Output of a DFT surrogate for materials that may not exist (not calculations)

[ML-DFT (r2SCAN)] Pt3Sn on AlAs(110): specific interfacial energy = 0.0 J/m^2
[ML-DFT (r2SCAN)] Pt₂Ge on AlN(0001): specific interfacial energy = 1.6 J/m^2
[ML-DFT (r2SCAN)] ZrN on InAlP₂(110): specific interfacial energy = 1.5 J/m^2
[ML-DFT (r2SCAN)] Rh₃Te₂ on 3C-SiC(100): specific interfacial energy = 0.8 J/m^2